Machine-learning estimates, not calculations

Calculations on cubic Mo3Si(110)/cubic Ni3Ge(110) with ML-r²SCAN+rVV10 yield a work of separation of 5.09 J/m².
With ML-r²SCAN+rVV10, we obtain for orthorhombic CdP2(110)/monoclinic Ga2Se3(010) a work of separation of 0.69 J/m².
Calculations on orthorhombic YGe3(010)/rhombohedral ZrCl2(0001) with ML-r²SCAN+rVV10 (remark: this method failed a lab check: work of separation) yield a work of separation of 0.63 J/m².
Calculations on tetragonal Cr5B3(101)/oP10-CrB4(101) with ML-r²SCAN+rVV10 yield a work of separation of 4.74 J/m².
With ML-r²SCAN+rVV10, we obtain for a La(111) coating on Si2N2O(010) (sinoite type) (remark: this method failed its lab check) a work of separation of 2.61 J/m².
With ML-r²SCAN+rVV10, we obtain for hexagonal Mg(0001)/anti-Ruddlesden-Popper Na4OI2(001) (remark: this method failed a lab check: work of separation) a work of separation of 0.16 J/m².
With ML-r²SCAN+rVV10, we obtain for Hf(0001) on NbN(001) (rock salt structure) (remark: this method has passed no lab check, and failed one on pairs that react) a work of separation of 3.14 J/m².
Calculations on Pm-3m ScRh3(100) on Fm-3m Xe(100) with ML-r²SCAN+rVV10 (remark: this method failed a lab check: work of separation) yield a work of separation of 0.31 J/m².
With ML-r²SCAN+rVV10, we obtain for hexagonal Cr2AlC(0001)/hexagonal WSe2(0001) (remark: this method failed a lab check: work of separation) a work of separation of 1.54 J/m².
With ML-r²SCAN+rVV10, we obtain for orthorhombic Ru2Si(010)/tetragonal TiAl(001) a work of separation of 5.23 J/m².
With ML-r²SCAN+rVV10, we obtain for cubic Pd13Te3(111)/trigonal BaMg2P2(0001) (remark: this method failed a lab check: work of separation) a work of separation of 2.45 J/m².
Calculations on Cu(001) on Ta2C(0001) (anti-CdI2 structure) with ML-r²SCAN+rVV10 (remark: this method has passed no lab check, and failed one on pairs that react) yield a work of separation of 4.74 J/m².
Calculations on B2 YbIn(100)/orthorhombic K2SO4(001) with ML-r²SCAN+rVV10 (remark: this method failed a lab check: work of separation) yield a work of separation of 0.55 J/m².
With ML-r²SCAN+rVV10, we obtain for 3C-Ag(111)/tetragonal Ta3B2(110) a work of separation of 2.94 J/m².
Calculations on Cmcm TaB(111) on R-3m Bi(0001) with ML-r²SCAN+rVV10 yield a work of separation of 1.44 J/m².
With ML-r²SCAN+rVV10, we obtain for a Na(110) coating on PdCoO2(01−12) (delafossite type) (remark: this method has passed no lab check, and failed one on pairs that react) a work of separation of 1.45 J/m².